Machine-learning estimates, not calculations

Compound  Method  Remark  Work of separation [J/m²]
YF3 (101) (Pnma)/La2O3 (0001) (P-3m1) interface  estimated r2SCAN+rVV10  -  1.2
PdCu3 (100) (Pm-3m)/Ge2Sb2Te5 (0001) (P-3m1) interface  estimated r2SCAN+rVV10  this method failed a lab check: work of separation  1.3
Ta2AlC (0001) (P63/mmc)/CdAs2 (100) (I4122) interface  estimated r2SCAN+rVV10  this method failed a lab check: work of separation  3
HfTe5 (021) (Cmcm)/Ti2GaC (0001) (P63/mmc) interface  estimated r2SCAN+rVV10  -  3.1
La(001) on TiSi2(010) (C49 structure)  estimated r2SCAN+rVV10  this method has passed no lab check, and failed one on pairs that react  2.6
Pt2Si (112) (I4/mmm)/Sb2Se3 (101) (Pnma) interface  estimated r2SCAN+rVV10  this method failed a lab check: work of separation  1.1
ZrNi3 (0001) (P63/mmc)/PdCu3 (110) (Pm-3m) interface  estimated r2SCAN+rVV10  -  3.6
WSi2 (101) (I4/mmm)/ZnSe2 (110) (Pa-3) interface  estimated r2SCAN+rVV10  this method failed a lab check: work of separation  1.9
P63/mmc BaNiO3(10-10) on P3121 GaPO4(10-10)  estimated r2SCAN+rVV10  -  0.5
Pd3Te2 (010) (Cmcm)/SrMg (110) (Pm-3m) interface  estimated r2SCAN+rVV10  -  2.2
NaHF2 (11-20) (R-3m)/Tm2O3 (110) (Ia-3) interface  estimated r2SCAN+rVV10  -  1.3
YPd3 (100) (Pm-3m)/SrHfO3 (010) (Pnma) interface  estimated r2SCAN+rVV10  this method failed a lab check: work of separation  2.5
Nb3Te (110) (Pm-3n)/MgTe (11-20) (P63mc) interface  estimated r2SCAN+rVV10  this method failed a lab check: work of separation  1.8
Fm-3m LiBr(110) on Pnma La2TiO5(001)  estimated r2SCAN+rVV10  -  0.9
V3S (110) (I-42m)/In (101) (I4/mmm) interface  estimated r2SCAN+rVV10  -  1.9
Os (0001) (P63/mmc)/PaIr3 (100) (Pm-3m) interface  estimated r2SCAN+rVV10  -  5.2